# A fitted model's guesses (not simulated directly)

At the ML-DFT-r2SCAN level, Ba18Al3InGa2 (Pmc21) shows a cohesive energy per atom of 2.5 eV/atom.

At the ML-DFT-r2SCAN level, BaZnGa (No. 12) shows an absorptive part of the interband relative permittivity at 1 eV of 23.

According to ML-DFT-r2SCAN, Pb4Sn3WO13 (No. 160) has a net magnetic moment μ of 0.00 μ_B/atom.

According to ML-r²SCAN shifted to the HSE06 gap, Li2CuScF7 (Pnma) has an ideal solar cell efficiency η (thickness L = 0.5 μm, direct absorption) of 0 %.

According to ML-r²SCAN with HSE06 band edges, the point defect Zr(Bi) in Bi3ScO6 (No. 148) (at the allowed chemical potentials that minimize its formation energy) (remark: further charges may be stable) has an E_f(q = -1, EF = E_VBM) of 4.6 eV.

At the ML-r²SCAN with HSE06 band edges level, Pt3In/c-BN(110) (remark: this method failed a lab check) shows a p-type Schottky barrier of 3.0 eV.

According to ML-r²SCAN+rVV10 with HSE06 band edges, a tetragonal Ti2N(110) contact on tetragonal CaMoO4(001) (remark: this method failed a lab check) has a p-type Schottky barrier of 4.4 eV.

According to ML-DFT-r2SCAN, TiV2CN2 (No. 194) has a cohesive energy per atom of 6.5 eV/atom.